Machine-learning estimates, not calculations

| crystal | system | method | remark | result |
|---|---|---|---|---|
| 4H-SiC | substitutional C on the Si site and one Cl atom in an interstitial position side by side | ML-HSE06 | - | neutral-state association energy 1.86 eV |
| θ-Al2O3 | Se on O's site next to Si on Al's site | estimated HSE06 | shallow levels aren't counted | location of ε(+3/+2) above the valence band edge 0.36 eV |